Machine-learning estimates (not first-principles results):

Task: estimate the ML-r²SCAN result for TmAl7Pt7Au8 [Cmcm].
Answer: DOS at EF 0.277 per eV per atom